ML-r2SCAN+rVV10 with HSE06 band edges gives cubic CdS (111)A contacted by rock-salt ThSe (100), fit 2 (remark: this method failed a lab check) a Schottky barrier height for holes of 2.27 eV.